Machine-learning estimates, not calculations

Task: estimate the ML-predicted r2SCAN+rVV10 result for Fe₃C(010)/MgB₂(101̄0).
Answer: interface separation energy 5.14 J m-2